Estimates for ideal, clean interfaces

At the ML-predicted r2SCAN+rVV10 level, Cmcm Nb2B3(111) on P-6m2 MoP(10-10) shows an ideal work of separation of 2.97 J/m².

According to ML-predicted r2SCAN+rVV10, HgCdTe₂(001) [zincblende (100)] on top of NaI(110) has an ideal work of separation of 0.26 J/m².

At the ML-predicted r2SCAN+rVV10 level, LiTaO₃(112̄0) on top of CaCl₂(100) shows an ideal work of separation of 0.95 J/m².

At the ML-predicted r2SCAN+rVV10 level, K₂PtCl₄(111) on top of MgGeN₂(100) shows an ideal work of separation of 0.71 J/m².